* B0.49Si0.38Ge0.13O1.755 glass: ML-DFT-r2SCAN (remark: a learned potential made the glass) static dielectric constant ε_0 3.8
* amorphous Co47Ti37Al16 oxide: ML-DFT-r2SCAN (remark: a learned potential made the glass) static dielectric constant ε_0 18
* amorphous B37Al24Ca21Si18 oxynitride with 50% N: ML-DFT-r2SCAN (remark: a learned potential made the glass) static dielectric constant ε_0 9
* N0.56Si0.44 glass (2.384 g/cm3): ML-DFT-r2SCAN (remark: a learned potential made the glass) static dielectric constant ε_0 7.4
* In0.49Ge0.23W0.18Ga0.1O1.885 glass: ML-DFT-r2SCAN (remark: a learned potential made the glass) static dielectric constant ε_0 13
* amorphous In73Sn18Al9 oxide: ML-DFT-r2SCAN (remark: a learned potential made the glass) static dielectric constant ε_0 15
* Si–C–N–H glass (27 at.% Si, 25 at.% C, 13 at.% N and 35 at.% H, 2.450 g/cm3): ML-DFT-r2SCAN (remark: a learned potential made the glass) static dielectric constant ε_0 7.4
* Ge0.84Ti0.16O2 glass: ML-DFT-r2SCAN (remark: a learned potential made the glass) static dielectric constant ε_0 6.6